Properties predicted by machine learning for real and hypothetical materials.

compound  symmetry  system  theory  remark  result
Ag2O3  Ia-3  (201) surface  ML-r²SCAN  -  E_surf 0.77 J/m2
C8H9N3S  P21  -  ML-r2SCAN+rVV10  -  valence-band hole effective mass 6.9 m_e
V in Mo at 850 K  -  -  ML-r²SCAN  -  Gibbs free energy of grain boundary segregation -0.02 eV
F48 Mg1 Sn7 Ti8  Fm-3m  -  ML-PBE0  -  formation energy -3.19 eV atom⁻¹
V(110) coating on SiO2(100) (rutile type)  -  -  ML-r2SCAN+rVV10 with HSE06 band edges  -  barrier height Φ_Bn 3.04 eV
film of crystalline HfZrC2 on a-SiO2  -  -  ML-r²SCAN  a learned potential made the glass  rigid work of separation 1.04 J/m2
MnAl3Ge  R-3m  -  ML-GGA-PBEsol  -  bulk resistivity at room temperature 53 micro-ohm cm
Br6 Ir1 Mg1  C2  (10-2) surface plane  ML-r²SCAN  -  E_surf 0.10 J/m2